crystal; symmetry; functional; refractive index at 589 nm
La₃LiPbS₇; P6₃, no. 173; ML-r²SCAN shifted to the HSE06 gap; 2.90
Nd₃Ni₃Ge₂SbO₁₄; P321, no. 150; ML-r²SCAN shifted to the HSE06 gap; 1.95
KAuO; I4/mmm, no. 139; ML-r²SCAN shifted to the HSE06 gap + spin-orbit coupling; 2.12
Ba3Gd2MoH6I6; P2/c; ML-r²SCAN+U+rVV10 shifted to the HSE06 gap; 2.41
ZnAl4S7; Pmn21; ML-r²SCAN+rVV10 shifted to the HSE06 gap; 2.17
YNbO₄; C2/c, no. 15; ML-r²SCAN shifted to the HSE06 gap; 2.14
Ag2Tl2SeS3; C2; ML-r²SCAN shifted to the HSE06 gap; 3.10
Ag₂CrO₄; Fd3̄m, no. 227; ML-r²SCAN shifted to the HSE06 gap; 2.99